crystal, space group, theory, effective mass of electrons [m_e]
triclinic N5H11Cl2O3Nb, P-1, ML-r²SCAN+rVV10, 12.3
triclinic Cu2MgMn4O12, P-1, ML-r²SCAN, 4.5
TlNpCl6, C2/m, ML-r²SCAN+rVV10, 7.4
rhombohedral AgBeF3, R-3c, ML-r²SCAN, 0.60
monoclinic Pr2NdTl3P6O21, P2_1/c, ML-r²SCAN+rVV10, 1.62
monoclinic HgAu2Br4, C2/m, ML-r²SCAN+rVV10, 0.50
orthorhombic LuYCl6, Fdd2, ML-r²SCAN, 2.46
orthorhombic Li2Ba4Cd3As6, Cmcm, ML-r²SCAN+rVV10, 0.41
triclinic KNa2ZnSn2S15, P-1, ML-r²SCAN+rVV10, 2.11
monoclinic Ba2Lu7NpNb7O25, P2_1, ML-r²SCAN, 13.7
monoclinic Sr3Ca13Bi2Se4S15, Pm, ML-r²SCAN+rVV10, 0.46
monoclinic LiReO(PO4), C2/c, ML-r²SCAN+U, 1.60